Machine-learning estimates, not calculations

| Crystal | Method | Remark | Result |
|---|---|---|---|
| Pm-3n V3Si(100) on I41/amd Mo2N(001) | ML-r2SCAN+rVV10 | - | work of separation per unit area 3.92 J m⁻² |
| Ca(111) deposited on MoC(10−10) (tungsten carbide structure) | ML-r2SCAN+rVV10 | this method has passed no lab check, and failed one on pairs that react | interface separation energy 3.03 J m⁻² |